# Values estimated by a neural network for real and hypothetical materials (not calculations)

Task: estimate the ML model of a dielectric-dependent hybrid + spin-orbit coupling result for the LaIn0.5Al0.5O3/KNbO3 heterojunction on SrHf0.5Ti0.5O3(001) (remark: this method failed a lab check).
Answer: valence-band edge of LaAl0.5In0.5O3 above that of KNbO3 -0.27 eV

Q: What does an ML model of a dielectric-dependent hybrid + spin-orbit coupling give for the NaTaO3/Ag0.5Na0.5SbO3 heterojunction on LaGaO3(001) (remark: this method failed a lab check)?
A: The valence-band edge of NaTaO3 above that of Na0.5Ag0.5SbO3 is -1.05 eV.

Q: What does an ML model of a dielectric-dependent hybrid + spin-orbit coupling give for the Ca0.5Ba0.5ZrO3/SrGe0.75Ti0.25O3 heterojunction on La0.5Bi0.5In0.5Y0.5O3(001) (remark: this method failed a lab check)?
A: The valence-band edge of Ba0.5Ca0.5ZrO3 above that of SrTi0.25Ge0.75O3 is -0.73 eV.

Q: What does an ML model of a dielectric-dependent hybrid + spin-orbit coupling give for the BaZrO3/Bi0.5Y0.5ScO3 heterojunction on Ba0.5Ca0.5HfO3(001) (remark: this method failed a lab check)?
A: The valence-band edge of BaZrO3 above that of Y0.5Bi0.5ScO3 is -1.16 eV.

Task: estimate the ML model of a dielectric-dependent hybrid + spin-orbit coupling result for the β-Ga2O3/β-In0.5Al1.5O3 heterojunction on β-Al0.25Ga1.75O3(−201) (remark: this method failed a lab check).
Answer: valence-band edge of β-Ga2O3 above that of β-Al1.5In0.5O3 0.03 eV

Q: What does an ML model of a dielectric-dependent hybrid + spin-orbit coupling give for the LaYO3/BiIn0.75Sc0.25O3 heterojunction on SrTiO3(001) (remark: this method failed a lab check)?
A: The valence-band edge of LaYO3 above that of BiSc0.25In0.75O3 is -0.88 eV.

Q: What does an ML model of a dielectric-dependent hybrid + spin-orbit coupling give for the SrTi0.5Hf0.5O3/SrHf0.25Zr0.75O3 heterojunction on LaYO3(001) (remark: this method failed a lab check)?
A: The valence-band edge of SrHf0.5Ti0.5O3 above that of SrZr0.75Hf0.25O3 is 0.44 eV.

Q: What does an ML model of a dielectric-dependent hybrid + spin-orbit coupling give for the Y0.5Bi0.5Al0.5Lu0.5O3/NaSbO3 heterojunction on LSAT(001) (remark: this method failed a lab check)?
A: The valence-band edge of Y0.5Bi0.5Al0.5Lu0.5O3 above that of NaSbO3 is 2.00 eV.